ML-r2SCAN+rVV10 predicts that orthorhombic MgGaSiAs3 in #17 has a hole mass of 0.48 m_e.